Approximate values from a learned model for real and hypothetical materials.

Formula & Functional & Remark & φBn [eV] \\
\hline
film of cubic YZn(100) on rhombohedral RbLaS2(10-14) & ML-r2SCAN+rVV10 with HSE06 band edges & this method failed a lab check & 0.41 \\
film of tetragonal MoO2(001) on cubic LiH(100) & ML-r2SCAN+rVV10 with HSE06 band edges & this method failed a lab check & 2.06 \\
film of cubic Al(100) on tetragonal LaSF(001) & ML-r2SCAN+rVV10 with HSE06 band edges & this method failed a lab check & -0.23 \\
film of cubic Nb3Ge(110) on trigonal La2O2Se(0001) & ML-r2SCAN+rVV10 with HSE06 band edges & this method failed a lab check & 0.79 \\
film of cubic TiN(100) on SrSnS3(101) [Pnma], coincidence cell 2 & ML-r2SCAN+rVV10 with HSE06 band edges & this method failed a lab check & 0.08 \\
film of TiSi2(001) [Fddd] on trigonal SrSb2O6(10-11) & ML-r2SCAN+rVV10 with HSE06 band edges & this method failed a lab check & 0.43 \\
film of hexagonal V2AlC(0001) on rhombohedral ZnGeO3(0001) & ML-r2SCAN+rVV10 with HSE06 band edges & this method failed a lab check & -0.02 \\
film of tetragonal CuAu(001) on tetragonal AgIn5Se8(001) & ML-r2SCAN+rVV10 with HSE06 band edges & this method failed a lab check & 0.20 \\
film of cubic YSe(100) on orthorhombic ZnO2H2(001) & ML-r2SCAN+rVV10 with HSE06 band edges & this method failed a lab check & 0.49 \\
film of cubic CoSi(100) on cubic Y3Al5O12(110) & ML-r2SCAN+rVV10 with HSE06 band edges & this method failed a lab check & 2.36 \\
film of trigonal Zr5Te6(11-20) on orthorhombic LiC(112), coincidence cell 4 & ML-r2SCAN+rVV10 with HSE06 band edges & this method failed a lab check & 0.69 \\
film of hexagonal Hf(0001) on tetragonal AgIn5Se8(001) & ML-r2SCAN+rVV10 with HSE06 band edges & this method failed a lab check & 0.68 \\
I4/mmm Mn2Au(001) on Cmc21 Sr2Nb2O7(010) & ML-r2SCAN+rVV10 with HSE06 band edges & this method failed a lab check & -0.03 \\
film of cubic Al(100) on tetragonal TeO2(100) & ML-r2SCAN+rVV10 with HSE06 band edges & this method failed a lab check & 1.48 \\
film of cubic RhSi(110) on orthorhombic Cu2ZnSiS4(010) & ML-r2SCAN+rVV10 with HSE06 band edges & this method failed a lab check & 1.48 \\
film of cubic Mo3Si(100) on orthorhombic AlInN2(010) [wurtzite (10-10)] & ML-r2SCAN+rVV10 with HSE06 band edges & this method failed a lab check & 0.43 \\